Machine-learning estimates, not calculations

When a film of tetragonal Cr5B3(001) on hexagonal Ru(10-10) is calculated with ML-estimated r2SCAN+rVV10, the work of interfacial separation is 6.29 J m⁻².
We ran ML-estimated r2SCAN+rVV10 on a film of cubic ZrRh3(111) on hexagonal Hf3Al3C5(0001) and found that its work of interfacial separation is 4.06 J m⁻².
When a film of tetragonal InGaP2(100) [zincblende (110)] on tetragonal ThOTe(001) is calculated with ML-estimated r2SCAN+rVV10, the work of interfacial separation is 0.26 J m⁻².
We ran ML-estimated r2SCAN+rVV10 on Ir(111)/YF3(010) (β-YF3 type) (remark: this method failed a lab check: a work of adhesion's change between two substrates) and found that its work of separation (WoS) is 0.43 J m⁻².
We ran ML-estimated r2SCAN+rVV10 on a film of NaCl-type PaN(100) on tetragonal Ir3Si(001) and found that its work of interfacial separation is 4.47 J m⁻².
We ran ML-estimated r2SCAN+rVV10 on a film of cubic BaMoO3(111) on hexagonal WC(10-10) and found that its work of interfacial separation is 3.93 J m⁻².
When I4/mcm Cr5B3(101) on I-42d ZnGeP2(100) is calculated with ML-estimated r2SCAN+rVV10 (remark: this method failed a lab check: work of separation), the work of interfacial separation is 3.11 J m⁻².
When Pnnm NiSb2(101) on Fm-3m Cu(100) is calculated with ML-estimated r2SCAN+rVV10, the work of interfacial separation is 1.97 J m⁻².
We ran ML-estimated r2SCAN+rVV10 on a film of face-centered cubic Pb(110) on body-centered cubic Mo(110) and found that its work of interfacial separation is 2.46 J m⁻².
When a film of face-centered cubic Th(100) on monoclinic Nb2O5(001) is calculated with ML-estimated r2SCAN+rVV10 (remark: this method failed a lab check: work of separation), the work of interfacial separation is 2.58 J m⁻².
We ran ML-estimated r2SCAN+rVV10 on Pm-3n Mo3Ga(110) on P3221 SiO2(01-11) (remark: this method failed a lab check: work of separation) and found that its work of interfacial separation is 2.42 J m⁻².
We ran ML-estimated r2SCAN+rVV10 on a film of cubic TiCoSb(110) on monoclinic SrBiO3(010) and found that its work of interfacial separation is 3.18 J m⁻².